# Surrogate-model predictions for real and hypothetical materials (not calculations)

[ML-r2SCAN+rVV10] CaGa2SnTe4 [P4/mmm]: shear modulus G = 23.9 GPa